# Output of a DFT surrogate (not first-principles results)

CsAgGeF6 (P312) / ML-DFT (r2SCAN) / formation energy: -2.51 eV per atom
C6MoSc6 (Pmmm, no. 47) / ML-DFT (r2SCAN) / formation energy: -0.52 eV per atom